Machine-learning estimates for possibly hypothetical materials:

According to ML-DFT (r2SCAN), a MnCo3Si4(11-23) slab (R3) has a surface energy σ of 2.13 J m⁻². According to ML-r²SCAN+rVV10, K3RhF6 (P2_1/c) has a shear modulus of 15.3 GPa. At the ML-r²SCAN+D3 level, amorphous Ga26Ge19Te55 (remark: a learned potential made the glass) shows an energy of formation per atom of -0.15 eV atom⁻¹. At the ML-DD-RSH-CAM level, Ge on O's site in LiCl·H2O (Cmcm) (remark: further charges may be stable) shows an E(+1/0) - E_VBM of 4.47 eV. According to ML-DFT (r2SCAN), the Sr_Hf–Hf_Sr double antisite in Sr3Hf2O7 (Fmm2) (charge: 0) has an energy required to interchange two atoms on nearby lattice sites of 3.39 eV. According to ML-DFT (r2SCAN), Zr3Cr2P4 (R-3m) has a B0 of 120 GPa. At the ML-DFT (r2SCAN) level, melt-quenched amorphous Ta2O5-BaO (molar ratio 62.6:37.4) (remark: a learned potential made the glass) shows a dielectric constant κ (static) of 17.0. At the ML-r²SCAN+rVV10 level, AgScP2Se6 (P-31c) (remark: without LO-TO splitting) shows a maximum zone-center phonon frequency (no LO-TO splitting) of 470 cm⁻¹. At the ML-HSE06 + spin-orbit coupling level, the Ga0.25Al0.75As/Al0.75Ga0.25As0.75P0.25 interface grown on InP(001) (remark: this method failed a lab check) shows a valence band offset ΔEv (positive if lower in Al0.75Ga0.25As0.75P0.25) of 0.04 eV. According to ML-r²SCAN+D3, melt-quenched amorphous Sb44As41Te15 (remark: a learned potential made the glass) has an energy of formation per atom of 0.04 eV atom⁻¹. According to ML-DFT (r2SCAN), Cs4PrDy2BiSeS7 (R3m) has a B0 of 42.0 GPa. At the ML-r²SCAN+rVV10 level, a Li2RuCl6(10-10) slab (P-31c) shows a surface energy σ of 0.23 J m⁻². According to ML-DFT (r2SCAN), a Ni3Mn4(0001) slab (R3) has an E_ads(H) from r2SCAN of -0.66 eV. According to ML-DFT (r2SCAN), Ga and C on each other's sites in Ta3GaC (Cmcm) (charge: 0) has an energy required to interchange two atoms on nearby lattice sites of 3.82 eV. At the ML-r²SCAN with hybrid band edges level, the Si0.5P0.5O1.93N0.21–GaN interface (remark: a learned potential made the glass; this method failed a lab check) shows a conduction band discontinuity (barrier for electrons) of 4.26 eV. At the ML-DFT (r2SCAN) level, SnPO4 (P21/c) (remark: without LO-TO splitting) shows a maximum zone-center phonon frequency (no LO-TO splitting) of 1203 cm⁻¹.